Calculated results with some random noise added

The nearest-neighbour configuration of the Ba_Hf substitutional defect and Mg substituting for Hf in monoclinic HfO2 was studied in approximate HSE06 (remark: the host may rearrange around Ba_Hf–Mg_Hf(0); the host may rearrange around Ba_Hf(0)), where its binding energy associated with Ba_Hf(0) + Mg_Hf(0) → Ba_Hf–Mg_Hf(0) equals 1.66 eV.